Machine-learning estimates, not calculations

1. Fm-3m SrF2(110) on I-42d CuAlTe2(110): ML-estimated r2SCAN+rVV10 work of separation 0.79 J m⁻²
2. Fm-3m Pt (111) on top of P4/nmm BiOBr (001): ML-estimated r2SCAN+rVV10 (remark: this method failed a lab check: work of separation) work of separation 0.48 J m⁻²
3. Cmcm Zr3AlN (001) on top of Fm-3m Ba2MgWO6 (100): ML-estimated r2SCAN+rVV10 (remark: this method failed a lab check: work of separation) work of separation 2.6 J m⁻²
4. Cmcm VB(010) on R-3m Bi(0001): ML-estimated r2SCAN+rVV10 work of separation 2.09 J m⁻²
5. Fm-3m Fe3Si(110) on Fm-3m Al(111): ML-estimated r2SCAN+rVV10 work of separation 3.35 J m⁻²
6. Im-3m Mo (110) on top of R-3c Ni3C (01-12): ML-estimated r2SCAN+rVV10 work of separation 5.02 J m⁻²
7. Pm-3m HfIr3 (110) on top of Fd-3m Bi2Sn2O7 (110): ML-estimated r2SCAN+rVV10 (remark: this method failed a lab check: work of separation) work of separation 3.09 J m⁻²
8. Pm-3m Ni3Si (110) on top of Fm-3m Fe3Al (110): ML-estimated r2SCAN+rVV10 work of separation 4.6 J m⁻²
9. P4mm BaTiO3 (100) on top of I4/mmm SnF4 (001): ML-estimated r2SCAN+rVV10 work of separation 0.66 J m⁻²
10. Pm-3n Nb3Pt (110) on top of Pnnm Zr2Se (100): ML-estimated r2SCAN+rVV10 work of separation 2.71 J m⁻²
11. Fm-3m Rb2O(100) on Pnma Sr2Sn(100): ML-estimated r2SCAN+rVV10 work of separation 1.02 J m⁻²
12. Fm-3m Li2S (110) on top of P42/mnm SnO2 (100): ML-estimated r2SCAN+rVV10 work of separation 0.83 J m⁻²
13. Pnnm CrB4 (100) on top of P-3m1 AgScSe2 (10-10): ML-estimated r2SCAN+rVV10 (remark: this method failed a lab check: work of separation) work of separation 2.35 J m⁻²
14. P4/mmm TiAl (110) on top of R3m NiS (11-20): ML-estimated r2SCAN+rVV10 work of separation 3.12 J m⁻²
15. Fm-3m Co2MnSi(110) on I4/mcm Ta2B(101): ML-estimated r2SCAN+rVV10 work of separation 4.44 J m⁻²
16. P4/mmm NbIr(100) on P42/mnm MgSb2O6(001): ML-estimated r2SCAN+rVV10 (remark: this method failed a lab check: work of separation) work of separation 4.94 J m⁻²
17. P6/mmm HfB2 (10-11) on top of Fd-3m Ti2C (110): ML-estimated r2SCAN+rVV10 work of separation 4.45 J m⁻²
18. R-3 MgPSe3(0001) on Pmc21 InGaN2(010) [wurtzite (10-10)]: ML-estimated r2SCAN+rVV10 work of separation 0.56 J m⁻²
19. Cmce Ga(001) on Pm-3m TiRe(110): ML-estimated r2SCAN+rVV10 work of separation 3.76 J m⁻²
20. Pm-3m LaCd (111) on top of Pm-3m LaPb3 (110): ML-estimated r2SCAN+rVV10 work of separation 2 J m⁻²
21. Fd-3m LiGa (110) on top of R-3c LaAlO3 (11-20): ML-estimated r2SCAN+rVV10 (remark: this method failed a lab check: work of separation) work of separation 1.06 J m⁻²
22. Pm-3m ZrIr3 (111) on top of I4/mmm MoSi2 (001): ML-estimated r2SCAN+rVV10 work of separation 4.4 J m⁻²
23. Im-3 CoSb3(110) on Fd-3m Si(110): ML-estimated r2SCAN+rVV10 work of separation 1.94 J m⁻²
24. P-3m1 PtSe2(0001) on P41212 TeO2(110): ML-estimated r2SCAN+rVV10 (remark: this method failed a lab check: work of separation) work of separation 0.24 J m⁻²